Machine-learning estimates, not calculations

β-Ga2O3, Ba replacing a Ga atom next to Sr substituting for Ga
functional: surrogate HSE06
binding energy for E_F pinned at mid-gap: -0.02 eV

diamond cubic Si (space group Fd-3m), defect pair of vanadium in an interstitial position and substitutional silver
functional: ML-HSE06
E_bind (n-type limit, EF = Ec, energy released on pairing): 1.89 eV

zinc-blende GaAs (space group F-43m), aluminum on the gallium site paired with carbon substituting for arsenic
functional: estimated HSE06
Fermi-level-dependent binding energy at mid-gap: 0.07 eV

monoclinic HfO2, Na_Hf-Se_O pair
functional: ML-estimated HSE06
Fermi-level-dependent binding energy at mid-gap: 0.77 eV

wurtzite AlN (space group P63mc), S at a site normally held by N adjacent to a single C atom replacing Al
functional: ML-HSE06
binding energy of the pair in charge state +1: 1.63 eV

4H-SiC, nearest-neighbour configuration of substitutional Be on the C site and one In atom in place of a host C atom
functional: surrogate HSE06
binding energy (positive if they attract) (Be_C(-2) + In_C(-1) → Be_C–In_C(-3)): -0.73 eV

zinc-blende SiGe, 1NN complex of an interstitial Cu atom with P at a site normally held by Si, an ordered alloy
functional: surrogate HSE06
binding energy of the 0 complex: 0.61 eV

low quartz (SiO2), zirconium atom occupying a silicon site beside a strontium atom occupying a silicon site
functional: ML-predicted HSE06
binding energy at E_F = mid-gap: 0.1 eV